Within ML-DFT (r2SCAN), FePtP2 in P21/m is found to have an incompressibility of 169 GPa.
germanium covered by a-Zr0.8Ti0.2O2 was studied in ML-r²SCAN with hybrid band edges (remark: a learned potential made the glass; this method failed a lab check), where its conduction band step from Ge to Zr0.8Ti0.2O2 equals 1.80 eV.
Within ML-DFT (r2SCAN), Sr6Zn8CdIr3Au7 in P21 is found to have an incompressibility of 71 GPa.
Within ML-hybrid DFT (HSE06), LaCu2PuO2S2 in Cc is found to have a predicted electronic band gap of 2.10 eV.
Fe7Ge5O18 in P1 was studied in ML-r²SCAN+rVV10, where its me* equals 12.8 m_e.
niobium (110) deposited on Mg-terminated potassium magnesium fluoride (001) was studied in ML-r²SCAN+rVV10 with HSE06 band edges, where its Ec − EF at the interface equals 3.48 eV.
Within ML-hybrid DFT (HSE06), the (110) surface of Ba2ScPaS6 in P21/c (from the bulk band edges) is found to have an ionization potential of 5.98 eV.
indium (101) deposited on Ti-terminated pentatitanium trisilicide (0001) was studied in ML-r²SCAN+rVV10 (remark: this method failed a lab check), where its work of separation equals 2.29 J/m^2.